{"compound": "HfInAg3Te4", "space_group": "P-43m, no. 215", "method": "ML-r²SCAN", "r2SCAN band gap before spin-orbit correction [eV]": 1.64}
{"compound": "Ca2TiGe2MoO10", "space_group": "C2/c, no. 15", "method": "ML-r²SCAN", "r2SCAN band gap before spin-orbit correction [eV]": 0.77}